Estimates, from a fitted model

For each compound: ML-estimated band gap [electron volts]; ML-estimated enthalpy of formation [eV/atom]; ML-estimated melting point [kelvin]
Sr2CuBr1.4Cl0.6O2 is 2.0 -2.33 1300
CuSrPd2O6 is 0.9 -1.16 1400
Sr2NdOsO6 is 1.4 -2.70 2200
CoSnO3 is 2.3 -1.69 1900
Mn0.1MoFe0.9O4 is 1.9 -1.85 1400
Rb2Ge3Sn0.95Ti0.05O9 is 4.4 -2.05 1500
EuZnSiSe4 is 2.4 -1.21 1300
Zn2.1Mg0.9As2 is 1.0 -0.45 1300
KZn2AgN2O8 is 3.4 -0.90 730
RbCoIn is 0.9 0.01 800
Ba(BiSe2)2 is 0.66 -0.87 1200
Rb2Eu2ZrS6 is 1.6 -1.94 1500
ZnCd4Ga4Te11 is 1.6 -0.47 1100
Cu(Bi19O29)2 is 2.6 -1.21 1100
Sb4S2.9O0.1 is 1.0 -0.23 820
SnMn2O6 is 1.6 -1.86 1700